At the ML-r²SCAN on a learned potential's paths level, V_Mg migration in CrMg₂O₅ (Pnma) (ion charge: 2, path: the easiest) shows a migration barrier of 1.03 eV.

At the ML-HSE06 on a learned potential's paths level, diffusion of interstitial Ba in Sn₂Ba₃O₇ (Cmcm) (ion charge: 2, path: the easiest) shows a migration barrier of 1.00 eV.

According to ML-HSE06 on a learned potential's paths, diffusion of interstitial Li in AlLiPo₂ (I-42d) (ion charge: 1, path: the easiest) has a migration barrier of 0.22 eV.

At the ML-HSE06 on a learned potential's paths level, Sr migration by the vacancy mechanism in Sr2FeNbO6 (P21/c) (charge: 2, path: the easiest) shows a migration barrier of 3.29 eV.

According to ML-r²SCAN on a learned potential's paths, diffusion of interstitial In in In₂Mg₄O₇ (P-1) (ion charge: 2, path: the easiest) has a migration barrier of 0.93 eV.

At the ML-r²SCAN+rVV10 on a learned potential's paths level, V_Zn migration in ordered ZnS₀.₇₅Se₀.₂₅ (P-43m) (ion charge: 2, path: the easiest) shows a migration barrier of 1.12 eV.

According to ML-r²SCAN on a learned potential's paths, V_O migration in RuCa₄O₆ (R-3c) (path: the easiest) has a migration barrier of 1.11 eV.

According to ML-r²SCAN on a learned potential's paths, Ga migration by the interstitial mechanism in LaMg2GaO5 (P1) (charge: 2, path: the easiest) has a migration barrier of 0.66 eV.

According to ML-r²SCAN on a learned potential's paths, V_La migration in NbLa₃S₇ (Cmcm) (ion charge: 3, path: the easiest) has a migration barrier of 1.17 eV.

At the ML-r²SCAN+rVV10 on a learned potential's paths level, Cu migration by the interstitial mechanism in LiTl2CuSe4 (P6mm) (path: the easiest) shows a migration barrier of 0.23 eV.

According to ML-r²SCAN on a learned potential's paths, B migration by the vacancy mechanism in Ge2GaB (P63/mmc) (path: the easiest) has a migration barrier of 2.05 eV.

At the ML-r²SCAN on a learned potential's paths level, diffusion of interstitial Cu in krutaite (copper diselenide) (path: the easiest) shows a migration barrier of 0.21 eV.